Surrogate-model predictions for real and hypothetical materials (not first-principles results):

[an ML model of a dielectric-dependent hybrid+SOC] β-AlIn0.25Ga0.75O3/β-Al0.25In0.25Ga1.5O3 on β-AlIn0.25Ga0.75O3(−201) (remark: this method failed a lab check): valence-band edge of the first layer above that of the second layer = -0.2 eV
[ML-r²SCAN+rVV10] amorphous Hf84Ba7Ni6Al3 oxide (remark: a learned potential made the glass): formation energy E_f = -3.6 eV per atom
[ML-r²SCAN+rVV10] Ni(111) on TiC(110) (rock salt structure) (remark: this method failed a lab check): interface separation energy = 4.8 J/m²
[ML-r2SCAN meta-GGA] Zr7As4 (C2/m), (100) surface: surface formation energy = 1.5 J/m²
[ML-r2SCAN meta-GGA] B1 Be1 Bi1 O6 Si1(120) surface (#29): surface formation energy = 0.9 J/m²
[ML-r2SCAN meta-GGA] aluminum containing dissolved lanthanum at 750 kelvin: grain boundary segregation free energy = -1.8 eV
[ML-r2SCAN meta-GGA] CaZrO3 (P4mm), (110) surface, from the bulk band edges: valence band maximum below the vacuum level = 6.1 eV
[ML-r²SCAN+rVV10] Al1 Zn3(111) surface (#136): E_vac − E_F = 4.2 eV
[ML-r²SCAN+U] CrF3·2H2O (P21/c), (21-1) surface, from the bulk band edges: valence band maximum below the vacuum level = 7.2 eV
[ML-r²SCAN+rVV10] Co1 Se1 Si1 (#14), at a temperature of 300 K: κ_L (isotopically pure) = 25 W/m·K
[ML-HSE06 hybrid DFT] Cd2In2Se5 (Pm), N on Se's site (remark: further charges may be stable): E(1-/0) - E_VBM = 0.1 eV
[ML-r2SCAN meta-GGA] Au1 Ba4 Ge2 Si9 Sr8(100) surface (#25): surface formation energy = 0.7 J/m²
[ML-r²SCAN and HSE06] Be1 F6 Ir1 (#148): high-frequency relative permittivity = 2.5
[ML-r²SCAN+rVV10 with HSE06 band edges] Ni(111) on BeO(10−10) (wurtzite structure): electron Schottky barrier = 5.4 eV
[ML-DD-r²SCANH with spin-orbit coupling] Mg3 Te4 Zn1 (#215): estimated bandgap = 3.2 eV
[ML-r²SCAN+rVV10 with HSE06 band edges] As2 Mg1 Sr2 (#36), Ca_Sr defect (remark: further charges may be stable): E(0/1+) - E_VBM = 0.0 eV
[ML-r²SCAN+rVV10] S1 Se5 (#5): electron band mass = 0.5 m0
[ML-r2SCAN meta-GGA] Co1 Nb1 Sb4(20-21) surface (#156): surface formation energy = 0.6 J/m²
[ML-r²SCAN+U] Cr2MoO6 (P42/mnm), (110) surface: valence band maximum below the vacuum level = 6.4 eV
[an ML model of a learned potential] a-Ta14.2La14.2Si9O37.5N25: volumetric mass density = 6.1 g cm⁻³
[ML-r2SCAN meta-GGA] Ag1 In1 S5 Zn3 (#4): electron band mass = 0.20 m0
[ML-r2SCAN meta-GGA] La1 Sn1 Zn1 (#194): ρ(300 K) = 51 μΩ·cm
[ML-r2SCAN meta-GGA] As5 Mn3 Se5 Si2 (#63), at a temperature of 300 K: κ_L (isotopically pure) = 4 W/m·K
[ML-r²SCAN+rVV10] Fr2NiF5 (Pm): m_h = 5 m0